Formula & Symmetry & Case & Theory & Remark & Result \\
\hline
Ca2Si (011) (Pnma)/GaF3 (0001) (R-3c) heterojunction & - & - & ML-r2SCAN+rVV10 with HSE06 band edges & - & valence offset (film less substrate) 6.4 eV \\
CeSiO & Cmcm & (010) surface & ML-r2SCAN & - & work function 2.7 eV \\
Sr2Ta2O7 (010) (Cmcm) on top of LaCd (110) (Pm-3m) & - & - & ML-r2SCAN+rVV10 & this method failed a lab check & work of separation 1.5 J/m² \\
Al2Te2Se & P-421m & - & ML-HSE06 & - & electronic permittivity 6.1 \\
ZrPdCuIn & F-43m & - & ML-r2SCAN & - & bulk modulus 143 GPa \\
CsAg2VSe3S & Ama2 & (131) surface, from the bulk band edges & ML-r2SCAN & - & ionization potential 4.9 eV \\
LaCuSnTe2S & Cmcm & - & ML-r2SCAN & - & hole mass 0.7 m_e \\
Ba4ZrB2N6 & Cmc21 & - & ML-r2SCAN & - & bulk modulus 67 GPa \\